ML-hybrid DFT (HSE06) gives V(H) in monoclinic Ce₄H₆N₇RbO₂ (P2₁/c, monoclinic) (remark: further charges may be stable) a (+1/0) thermodynamic transition level above the valence band edge of 0.88 eV.

ML-hybrid DFT (HSE06) gives Sn(P) in monoclinic rhodium diphosphide (RhP₂) (P2₁/c, monoclinic) (remark: further charges may be stable) a (+1/0) thermodynamic transition level above the valence band edge of 0.07 eV.

ML-r²SCAN with HSE06 band edges predicts that In(Al) in orthorhombic Ba₂InAlO₅ (Imma, orthorhombic) (remark: further charges may be stable) has a (+1/0) thermodynamic transition level above the valence band edge of 0.20 eV.

ML-hybrid DFT (HSE06) gives V(As) in monoclinic Al₂Si₁₇As₁₁ (P2/m, monoclinic) (remark: further charges may be stable) a (+1/0) thermodynamic transition level above the valence band edge of 0.23 eV.